Machine-learning estimates for possibly hypothetical materials (not calculations)

We ran ML-r²SCAN on Sc3Be12Si2Ge4N3 (space group R-3m) and found that its modulus of rigidity (G) is 105 GPa.
When Sr₂InK₇ (space group P-4m2) is calculated with ML-r²SCAN, the modulus of rigidity (G) is 3.67 GPa.
When La₃As₂P (space group P-62m) is calculated with ML-r2SCAN+rVV10, the modulus of rigidity (G) is 41.7 GPa.
We ran ML-r²SCAN on SrCu₂Zn₉ (space group I4₁/amd) and found that its modulus of rigidity (G) is 47.0 GPa.